According to ML-DFT-r2SCAN, Y2Am6Mo3N28 (Cmmm) has a predicted band gap E_g of 0.00 eV.